crystal	functional	remark	result
rhombohedral Bi2GeTe4(0001)/trirutile Bi2MgO6(100) interface	ML-r2SCAN+rVV10 with HSE06 band edges	-	ΔEv (Bi2GeTe4 relative to Bi2MgO6) 1.75 eV
orthorhombic Gd3GaO6(110)/chalcopyrite CuBS2(101) interface	ML-r2SCAN+rVV10 with HSE06 band edges	4f levels left out	ΔEv (Gd3GaO6 relative to CuBS2) -2.00 eV
cubic GaP(100)/tetragonal Ca4Sb2O(001) interface	ML-r2SCAN+rVV10 with HSE06 band edges	-	ΔEv (GaP relative to Ca4Sb2O) -0.49 eV
antiperovskite Sr3BiN(110)/orthorhombic Sc2Te3(001) interface	ML-r2SCAN+rVV10 with HSE06 band edges	-	ΔEv (Sr3BiN relative to Sc2Te3) 0.31 eV
trigonal TiS2(0001)/marcasite-type OsSb2(101) interface	ML-r2SCAN+rVV10 with HSE06 band edges	-	ΔEv (TiS2 relative to OsSb2) 0.11 eV
cubic BaSnO3(100)/orthorhombic Te2SO7(010) interface	ML-r2SCAN+rVV10 with HSE06 band edges	-	ΔEv (BaSnO3 relative to Te2SO7) 3.10 eV
rhombohedral GeSb2Te4(0001)/trigonal CaSb2O6(10-12) interface, fit 2	ML-r2SCAN+rVV10 with HSE06 band edges	-	ΔEv (GeSb2Te4 relative to CaSb2O6) 3.56 eV
tetragonal InGaAs2(100) [zincblende (110)]/orthorhombic Sr2PdO3(001) interface	ML-r2SCAN+rVV10 with HSE06 band edges	-	ΔEv (InGaAs2 relative to Sr2PdO3) 0.88 eV